Estimated by a model fitted to DFT

monoclinic hafnium(IV) oxide, nearest-neighbor F_i–Li_Hf pair | ML-estimated hybrid DFT (HSE06) (remark: shallow levels aren't counted) | (-2/-4) transition level above the valence band 2.53 eV